ML-DFT-r2SCAN predicts that Mg6In2N (Imm2, No. 44) has an E_form of -0.30 eV per atom.